Machine-learning estimates, not calculations

According to ML-estimated r2SCAN, the +1 state of interstitial Ru in silicon has a migration barrier of 1.11 eV.
At the ML-predicted HSE06 level, the nearest-neighbour configuration of an extra Ni atom between lattice sites and Cu on the Si sublattice in hafnon, HfSiO4 (remark: shallow levels aren't counted) shows a transition level above valence band (-2/-3) of 5.02 eV.
At the ML-HSE06 level, a complex of substitutional strontium on the boron sublattice and a Ni_i interstitial in bulk hexagonal BN shows a neutral complex dissociation energy of 3.22 eV.
At the ML-HSE06 level, mobile interstitial Ni in the +3 charge state in monoclinic ZrO2 shows a long-range migration barrier of 3.24 eV.